Wherever a method is named below, the value is a machine-learned estimate of what it would give, not a calculation or measurement. Some random noise has been added.

For a system consisting of the nearest-neighbour configuration of Zr at a site normally held by Ge and a substitutional Hf atom in germanium (remark: all defects neutral), the ML-predicted HSE06 pairwise binding energy is 2.03 eV.
For a complex of one Mn atom in an interstitial position and Al at a site normally held by Si at nearest-neighbour separation in SiGe, we find the ML-predicted HSE06 pair binding energy (neutral charge states, negative if unbound) to be 1.2 eV.
Checked the ML-predicted HSE06 total cluster binding energy for the BiBeV complex in Si (Fd-3m) (remark: all defects neutral) and got about 4.0 eV.
ML-predicted HSE06 puts the pair binding energy (energy of the isolated neutral defects minus that of the neutral pair) for substitutional Cr on the Si site and B at an interstitial site in adjacent positions in the SiGe lattice at about 2.6 eV.
The ML-predicted HSE06 result for the pairwise binding energy of Mo at an interstitial site in the first coordination shell of La on a host lattice site in silicon (remark: all defects neutral) is 2.8 eV.
ML-predicted HSE06 puts the complex binding energy (sum of the two neutral formation energies minus that of the neutral pair) for Hf on the Ge sublattice adjacent to Cl substituting for Ge in Ge (Fd-3m) at about 2.16 eV.
If ML-predicted HSE06 is used for a pair of adjacent defects in germanium comprising substitutional H on the Ge site and Sr on a host lattice site (remark: all defects neutral), the resulting pairwise binding energy is about 2.5 eV.
Our ML-predicted HSE06 estimate of the interstitial trapping energy (energy before capture minus energy after, neutral charge states throughout) for B at an interstitial site bound to a vacancy with two B on neighbouring lattice sites in Si (Fd-3m) is 5.9 eV.
Applied to a pair of adjacent defects in SiGe comprising one Pd atom in place of a host Si atom and an extra Hf atom between lattice sites, ML-predicted HSE06 gives the binding energy (drop in energy from two distant neutral defects to one neutral pair) as about 2.04 eV.
Applied to Li at an interstitial site paired with Se at a site normally held by Ge at nearest-neighbour distance in germanium, ML-predicted HSE06 gives the binding energy (cost of moving the two defects far apart, all species neutral) as 0.4 eV.
ML-predicted HSE06 pair dissociation energy (energy needed to split the neutral pair into isolated neutral defects) for SiGe, ordered as zinc blende (the real alloy is random) containing the C_Si substitutional defect and an extra H atom between lattice sites as nearest neighbours: 1.7 eV.
